Approximate values from a learned model for materials that may not exist

La₂MnRh₃As₄ in #115 by ML-r²SCAN => estimated band gap 0.00 eV
Nb₃Ge in contact with ZnTe(110) by ML-r²SCAN => interface energy 0.94 J/m²